Estimates for ideal, clean interfaces

We ran estimated r2SCAN+rVV10 on PtCoO2(11-20) (R-3m)/Ra(110) (Im-3m) and found that its work of separation is 2.53 J/m². When F-43m CuBr(111)A on Pmn21 Ag3AsS4(010) is calculated with estimated r2SCAN+rVV10, the work of separation is 0.6 J/m². We ran estimated r2SCAN+rVV10 on Fm-3m RbI(110) on Pmc21 AlGaN2(010) [wurtzite (10-10)] and found that its work of separation is 0.53 J/m². When ScB2(10-11) (P6/mmm)/TiRe(110) (Pm-3m) is calculated with estimated r2SCAN+rVV10, the work of separation is 4.49 J/m². When ScSe(100) (Fm-3m)/HgI2(001) (P42/nmc) is calculated with estimated r2SCAN+rVV10 (remark: this method failed a lab check: work of separation), the work of separation is 0.84 J/m². When Cmcm ScSi(001) on Pmmn Ag3Sn(001) is calculated with estimated r2SCAN+rVV10, the work of separation is 1.61 J/m². When FePd(101) (P4/mmm)/TaSi2(10-11) (P6422) is calculated with estimated r2SCAN+rVV10, the work of separation is 3.64 J/m². When Y(0001) on SnO2(110) (rutile structure) is calculated with estimated r2SCAN+rVV10 (remark: this method failed a lab check: a work of adhesion's change between two substrates), the work of separation is 5.73 J/m². We ran estimated r2SCAN+rVV10 on the interface between CuAu(101) and VC(110) (remark: this method has passed no lab check, and failed one on pairs that react) and found that its work of separation is 3.14 J/m². When MgPd(111) (Pm-3m)/Nb2B3(010) (Cmcm) is calculated with estimated r2SCAN+rVV10, the work of separation is 3.39 J/m². We ran estimated r2SCAN+rVV10 on P6/mmm ThNi2(10-10) on Fm-3m Pb(111) and found that its work of separation is 2.43 J/m². When Ta(110) (Im-3m)/SiTe2(0001) (P-3m1) is calculated with estimated r2SCAN+rVV10, the work of separation is 2.96 J/m².